Machine-learning estimates, not calculations

ML-HSE06 gives the I_Sb-N_Sb pair in GaSb-I (remark: shallow levels aren't counted) an energy of the +2/0 transition below the conduction band bottom of 0.24 eV.

ML-predicted HSE06 predicts that a complex of a Be atom occupying a Hf site and a Fe_i interstitial in HfZrO4 in Pc (an ordered alloy) (remark: shallow levels aren't counted) has a +1/0 thermodynamic level below the CBM of 3.04 eV.

ML-predicted HSE06 gives the Ga monovacancy directly beside one Li atom in an interstitial position in wurtzite GaN (remark: shallow levels aren't counted) a transition level below conduction band (0/-1) of 2.15 eV.

ML-HSE06 gives interstitial Cl next to the Sc-on-Si substitution in 4H-SiC in P63mc (remark: shallow levels aren't counted) a +1/0 thermodynamic level below the CBM of 2.8 eV.

surrogate HSE06 gives interstitial Ni beside S on the O site in bixbyite In2O3 (remark: shallow levels aren't counted) an energy of the +4/+2 transition below the conduction band bottom of 1.67 eV.

ML-estimated HSE06 predicts that a chromium atom at an interstitial site beside substitutional zirconium on the calcium sublattice in fluorite CaF2 (remark: shallow levels aren't counted) has a transition level below conduction band (-2/-3) of 0.06 eV.

estimated HSE06 gives the S-on-O substitution in the first coordination shell of As occupying one O site in quartz-type GeO2 (remark: shallow levels aren't counted) a 0/-1 thermodynamic level below the CBM of 1.84 eV.

ML-estimated HSE06 predicts that Sn on C's site next to Zn on C's site in C in Fd-3m (remark: shallow levels aren't counted) has a charge transition level (+1/0) below the conduction band minimum of 4.76 eV.